At the ML-r2SCAN level, Na₂HgO₂ in P42₁2 shows a mean lattice thermal conductivity with one isotope of each element at 300 K by the Boltzmann equation in r2SCAN of 3 W/(m K).

According to ML-r²SCAN+rVV10, Al2CrSb3Te6S3 in P1 (at 300 K) has an isotopically pure lattice thermal conductivity of 1.7 W/(m K).

At the ML-r²SCAN+rVV10 level, MgBe₁₃Te₁₄ in P3 (temperature: 300 K) shows an isotopically pure lattice thermal conductivity of 35 W/(m K).

According to ML-r2SCAN, TiF₄ in P4₂/m (temperature: 300 K) has an isotopically pure lattice thermal conductivity of 2.2 W/(m K).

According to ML-r2SCAN, Rh4O2(BO4)(BO3) in Cmc21 (temperature: 300) has a mean lattice thermal conductivity with one isotope of each element at 300 K by the Boltzmann equation in r2SCAN of 24 W/(m K).

According to ML-r²SCAN+rVV10, Sr8Cd4Te3As6 in Pnna (temperature: 300) has a mean lattice thermal conductivity with one isotope of each element at 300 K by the Boltzmann equation in r2SCAN of 1.2 W/(m K).

At the ML-r2SCAN level, sperrylite (PtAs₂) (temperature: 300 K) shows an isotopically pure lattice thermal conductivity of 31 W/(m K).

At the ML-r2SCAN level, MgGa4Si2HgP4N4 in P212121 (temperature: 300) shows a mean lattice thermal conductivity with one isotope of each element at 300 K by the Boltzmann equation in r2SCAN of 9 W/(m K).

At the ML-r²SCAN+rVV10 level, Li₃AlTe₃ in Cmc2₁ (temperature: 300) shows a mean lattice thermal conductivity with one isotope of each element at 300 K by the Boltzmann equation in r2SCAN of 2.8 W/(m K).

According to ML-r²SCAN+rVV10, ZnIn₃SbSe₄ in P1 has a mean lattice thermal conductivity with one isotope of each element at 300 K by the Boltzmann equation in r2SCAN of 4 W/(m K).

According to ML-r²SCAN+rVV10, In₃AsS₃ in Cm (temperature: 300) has a mean lattice thermal conductivity with one isotope of each element at 300 K by the Boltzmann equation in r2SCAN of 2.5 W/(m K).

At the ML-r2SCAN level, Li3Ca2TaO6 in Pmm2 (at 300 K) shows an isotopically pure lattice thermal conductivity of 3.1 W/(m K).

At the ML-r2SCAN level, Gd4TiO8 in C2/m (at 300 K) shows an isotopically pure lattice thermal conductivity of 4 W/(m K).

At the ML-r2SCAN level, AgInSeS in I212121 (at 300 K) shows an isotopically pure lattice thermal conductivity of 0.6 W/(m K).

At the ML-r2SCAN level, Li4BaP2 in R-3m shows a mean lattice thermal conductivity with one isotope of each element at 300 K by the Boltzmann equation in r2SCAN of 3.0 W/(m K).

According to ML-r2SCAN, RbSrYMoO₆ in P4/nmm has a mean lattice thermal conductivity with one isotope of each element at 300 K by the Boltzmann equation in r2SCAN of 3.0 W/(m K).

According to ML-r²SCAN+rVV10, Na5Mn2Sn2BiPbS11 in C2 (at 300 K) has an isotopically pure lattice thermal conductivity of 0.8 W/(m K).

At the ML-r2SCAN level, BaGa₂O₄ in Ama2 shows a mean lattice thermal conductivity with one isotope of each element at 300 K by the Boltzmann equation in r2SCAN of 1.2 W/(m K).

At the ML-r²SCAN+rVV10 level, La₃ZnAlS₇ in P6₃ shows a mean lattice thermal conductivity with one isotope of each element at 300 K by the Boltzmann equation in r2SCAN of 1.9 W/(m K).

At the ML-r2SCAN level, Ba₂NdRuO₆ in C2/m (temperature: 300 K) shows an isotopically pure lattice thermal conductivity of 1.8 W/(m K).

According to ML-r2SCAN, SnH2 in I-42d (temperature: 300) has a mean lattice thermal conductivity with one isotope of each element at 300 K by the Boltzmann equation in r2SCAN of 4 W/(m K).

At the ML-r²SCAN+D4 level, HfGe₂As₂S₂ in P2₁/c (temperature: 300) shows a mean lattice thermal conductivity with one isotope of each element at 300 K by the Boltzmann equation in r2SCAN of 11 W/(m K).

According to ML-r2SCAN, Tl₄Fe₆Ge₅S₂₀ in P2/c (temperature: 300 K) has an isotopically pure lattice thermal conductivity of 0.4 W/(m K).

According to ML-r²SCAN+U, FeAl2F9 in P-3m1 (at 300 K) has an isotopically pure lattice thermal conductivity of 9 W/(m K).